According to ML-r2SCAN, Ba2Ru3O8 [C2/m] has a hole effective mass mp* of 5.5 mₑ.
According to ML-HSE06 on a learned potential's paths, O diffusing interstitially in Sr7Ti15SnO32 [P-1] (ion charge: -2, path: the easiest) has a barrier height for migration of 0.90 eV.